Neural-network predictions for materials that may not exist (not calculations).

| Crystal | Symmetry | Functional | Stiffness matrix element C$_{33}$ [GPa] |
|---|---|---|---|
| LaIr$_2$P | Cmcm | ML-r2SCAN | 291 |
| Sr$_3$MnN$_3$ | P6$_3$/m | ML-r2SCAN | 142 |